These calculated values have been blurred a little, so none is exact.

For a system consisting of a Ca<sub>2</sub>In contact to AlGaN<sub>2</sub>(0001) (remark: this method failed its lab check), the approximate r2SCAN with HSE06 band edges hole barrier is 2.23 eV.
For the crystalline W<sub>3</sub>ZrC<sub>4</sub>/amorphous ZrO<sub>2</sub> interface, interfacial oxygen 7 nm⁻² (remark: a learned potential made the glass; doubtful), we find the approximate r2SCAN with HSE06 band edges hole barrier to be 4.11 eV.
Note on a CaGe<sub>2</sub> contact to AlGaN<sub>2</sub>(000-1) (remark: this method failed its lab check): hole barrier with approximate r2SCAN with HSE06 band edges is 1.38 eV.
The approximate r2SCAN+rVV10 with HSE06 band edges number for the hole barrier of monolayer WSi2N4 on 1T-TaSe2 (remark: this method failed a lab check: a barrier's change between two contacts, against spectra) is 0.4 eV.
We consider a Mg<sub>2</sub>La contact to Si(100) (remark: this method failed its lab check), for which the approximate r2SCAN with HSE06 band edges hole barrier is about 0.88 eV.
Within approximate r2SCAN with hybrid band edges, the hole barrier for amorphous Hf<sub>0.6</sub>Ti<sub>0.4</sub>O<sub>2</sub> in contact with Si (remark: a learned potential made the glass; this method failed its lab check) comes to 3.16 eV.
For PtCoO2 on 4H-SiC(0001) (remark: this method failed its lab check), we find the approximate r2SCAN with HSE06 band edges hole barrier to be about 1.15 eV.
The hole barrier obtained with approximate r2SCAN+rVV10 with HSE06 band edges for V<sub>2</sub>C(010) [Pbcn] on AlN(10-10) [P6<sub>3</sub>mc] (remark: this method failed a lab check: a barrier's change between two metals on one substrate) is 3.26 eV.
For reference, the approximate r2SCAN with HSE06 band edges hole barrier for a LaIr<sub>2</sub> contact to GaAs(100) (remark: this method failed its lab check) is about 0.96 eV.
When amorphous Al<sub>0.5</sub>Si<sub>0.5</sub>N<sub>1.17</sub> in contact with GaN (remark: a learned potential made the glass) is treated with approximate r2SCAN with hybrid band edges, the hole barrier is -0.20 eV.
Note on monolayer MoSe2 on Rh(110) (remark: this method failed a lab check: a barrier's change between two contacts, against spectra): hole barrier with approximate r2SCAN+rVV10 with HSE06 band edges is 0.95 eV.
In the case of a Ta<sub>2</sub>Si contact to 6H-SiC(0001) (remark: this method failed its lab check), the hole barrier from approximate r2SCAN with HSE06 band edges is about 2.2 eV.
